# ML estimates for real and hypothetical materials (not first-principles results)

Crystal & Space group & Method & Remark & Minimum lattice thermal conductivity κ$_{min}$ [W m-1 K-1] \\
\hline
orthorhombic Au$_2$NiFeTi$_4$ & Pmm2, orthorhombic & ML-DFT-r2SCAN & probably metallic, and in good metals electrons carry most of the heat & 0.810 \\
hexagonal Co$_2$AsTe & P-6m2, hexagonal & ML-DFT-r2SCAN & probably metallic, and in good metals electrons carry most of the heat & 0.84 \\